| formula | symmetry | case | theory | remark | result |
|---|---|---|---|---|---|
| Na2 O7 P2 Pd1 | C2/c, monoclinic | 300 K | ML-r²SCAN | - | κ_lat without phonon-isotope scattering 2.07 W m-1 K-1 |
| (101) Ac2 Bi1 Na3 S6 surface | C2/m, monoclinic | from the bulk band edges | ML-HSE06 | - | valence band maximum below the vacuum level 5.46 eV |
| SrNiRuGe | P4/nmm | - | ML-r²SCAN+rVV10 | - | enthalpy of formation -0.37 eV/atom |
| Pnma MoO3(100) on Fd-3m Ge(110), fit 3 | - | - | ML-r²SCAN+rVV10 | this method failed a lab check | work per unit area to separate the interface into two free surfaces 0.80 J/m² |
| Ba0.5Sr0.5Hf0.5Sn0.5O3/La0.5Y0.5ScO3 on PbHf0.75Sn0.25O3(001) | - | - | an ML model of a dielectric-dependent hybrid+SOC | this method failed a lab check | valence-band edge of Ba₀.₅Sr₀.₅Hf₀.₅Sn₀.₅O₃ above that of La₀.₅Y₀.₅ScO₃ -0.63 eV |
| La0.5Y0.5Al0.5Ga0.5O3/NaSbO3 on PbSn0.75Ti0.25O3(001) | - | - | an ML model of a dielectric-dependent hybrid+SOC | this method failed a lab check | conduction-band edge of NaSbO₃ above that of La₀.₅Y₀.₅Al₀.₅Ga₀.₅O₃ -4.04 eV |
| BiO(NO₃) (bismuthyl nitrate) | P-1, triclinic | (-111) slab, from the bulk band edges | ML-r²SCAN | - | valence band maximum below the vacuum level 7.45 eV |
| Zr2W3B3 | C2/m | (31-1) surface | ML-RPBE | - | CO adsorption energy (RPBE) -2.31 eV |
| Gd10 S19 | P4₂/n, tetragonal | S_{Gd}, in the growth limit that most favours this defect | ML-r²SCAN+rVV10 with HSE06 band edges | further charges may be stable | formation energy (EF = Eg/2) 1.85 eV |
| KCuPaS4 | P21/m | (210) surface | ML-r²SCAN | - | workfunction 4.70 eV |
| 1L-ZrS₃/Mg(0001) interface | - | - | ML-r²SCAN+rVV10 | - | unrelaxed separation energy per unit area 2.63 J/m² |
| CdMnGeO4 | Pnma | - | ML-r²SCAN+U+rVV10 | - | B0 125 GPa |
| Mg2SrO3 | P-3m1 | at 300 K | ML-r²SCAN | - | κ_lat without phonon-isotope scattering 5.6 W m-1 K-1 |
| amorphous Se₈₃Sb₈Te₇Ga₂ | - | - | an ML model of a learned potential | - | density ρ 4.51 g cm⁻³ |
| Mg1 O4 Y2 | Fd-3m, cubic | - | ML-PBE0 | - | static dielectric constant κ 13.4 |
| Ba4 O5 Sr1 | I4/m, tetragonal | Cl_{O}, in the growth limit that most favours this defect | ML-r²SCAN with HSE06 band edges | further charges may be stable | formation energy (EF = Eg/2) -0.38 eV |
| (20-1) O1 S4 Sc5 surface | C2/m, monoclinic | - | ML-PBEsol | - | workfunction 3.06 eV |
| Sr4Cd3Sb | I4/mmm | - | ML-r²SCAN | - | r2SCAN plasma frequency 3.26 eV |
| amorphous Ge4Se64S32 | - | - | ML-r²SCAN | a learned potential made the glass | static dielectric constant 6.60 |
| Ag5 La2 Te9 Y1 Zn1 | P4/mmm, tetragonal | - | ML-r²SCAN | - | estimated electronic band gap 0.00 eV |
| Pd1 Ru2 Sc4 Sn1 | R-3m, rhombohedral | - | ML-r²SCAN | - | enthalpy of formation -0.67 eV/atom |
| C1 Rh1 Y1 | P4/mmm, tetragonal | - | ML-r²SCAN, quasi-harmonic to first order | - | average linear CTE at 300 K (r2SCAN) 6.5 ×10⁻⁶ K⁻¹ |
| Bi2 Cl1 Dy1 O4 | P4/mmm, tetragonal | - | ML-r²SCAN | - | static dielectric constant κ 24.1 |
| CuZn(110) bonded to V₂C(111) | - | - | ML-r²SCAN+rVV10 | this method failed a lab check | reversible work per unit area to separate the interface into two free surfaces 2.99 J/m² |